Learned estimates of DFT results for possibly hypothetical materials (not simulated directly).

NbFeSb (P-62m), (11-21) surface by ML-r2SCAN -> γ_surf 0.97 J/m2
NdAgPb (P63mc), (21-30) surface by ML-r2SCAN -> γ_surf 1.06 J/m2
Ni4ZnAl3 (P4/mmm), (104) surface by ML-r2SCAN -> γ_surf 1.73 J/m2
Pd7Po8 (Fm-3m), (100) surface by ML-r2SCAN+rVV10 -> γ_surf 0.57 J/m2
CdSb-type zinc monoarsenide (100) by ML-r2SCAN+rVV10 -> γ_surf 0.69 J/m2
La3RhO6 (21-34) (R-3, rhombohedral) by ML-r2SCAN -> γ_surf 1.07 J/m2
Ta3Cu (001) (P4/mmm, tetragonal) by ML-r2SCAN+rVV10 -> γ_surf 2.53 J/m2
Sm4FeRh (100) (F-43m, cubic) by ML-r2SCAN -> γ_surf 1.08 J/m2
spinel ZnSc2Se4 (100) by ML-r2SCAN+rVV10 -> γ_surf 0.70 J/m2
KN (P-1), (001) surface by ML-r2SCAN -> γ_surf 0.17 J/m2
HfPd6Pt (111) (P4/mmm, tetragonal) by ML-r2SCAN -> γ_surf 1.90 J/m2
BaMo6S8 (R-3), (0001) surface by ML-r2SCAN -> γ_surf 0.53 J/m2
AgFe2 (100) (Cmcm, orthorhombic) by ML-r2SCAN -> γ_surf 1.44 J/m2
Li9B6C8 (P2/m), (001) surface by ML-r2SCAN -> γ_surf 0.33 J/m2
SrZnV(PO4)2 (001) (P-1, triclinic) by ML-r2SCAN+U -> γ_surf 0.72 J/m2
Ca3PbS4 (111) (I-43m, cubic) by ML-r2SCAN+rVV10 -> γ_surf 0.84 J/m2
TaNb3N5 (110) (Cm, monoclinic) by ML-r2SCAN -> γ_surf 1.69 J/m2
Lu12Ge5S28 (10-1) (P1, triclinic) by ML-r2SCAN+rVV10 -> γ_surf 0.71 J/m2
RbYZnSe3 (Cmcm), (130) surface by ML-r2SCAN -> γ_surf 0.35 J/m2
AgMnTiS4 (101) (Imma, orthorhombic) by ML-r2SCAN+rVV10 -> γ_surf 0.67 J/m2
Mo3C2 (10-14) (R-3c, rhombohedral) by ML-r2SCAN -> γ_surf 2.37 J/m2
ScAlO3 (scandium aluminate) (P2/c, monoclinic), (21-1) surface plane by ML-r2SCAN -> γ_surf 1.45 J/m2
TaWRh2C3 (01-12) (P3m1, trigonal) by ML-r2SCAN -> γ_surf 2.22 J/m2
Ca3Ta2O8 (001) (I4_1/a, tetragonal) by ML-r2SCAN -> γ_surf 1.09 J/m2